# ML estimates for materials that may not exist

dicalcium lead tetraoxide (031) [Pbam]
functional: ML-r2SCAN meta-GGA
IP: 5.05 eV

LaInS<sub>3</sub> (210) [Pnma]
functional: ML-r²SCAN+rVV10
specific surface energy: 0.74 J m⁻²

VCrAl<sub>2</sub> [Fm-3m]
functional: ML-r²SCAN, quasi-harmonic to first order
direction-averaged linear expansion coefficient α<sub>L</sub>(300 K) computed with the r2SCAN functional: 11.2 ppm/K

VPt<sub>3</sub> (20-23) [P6<sub>3</sub>/mmc]
functional: ML-r2SCAN meta-GGA
specific surface energy: 2.09 J m⁻²